Surrogate-model predictions for possibly hypothetical materials (not first-principles results).

When erbium nickel gallium sulfide (Er3NiGaS7) (P6_3) is calculated with ML-r2SCAN+rVV10 (remark: without LO-TO splitting), the top zone-centre optical mode is 402 cm⁻¹.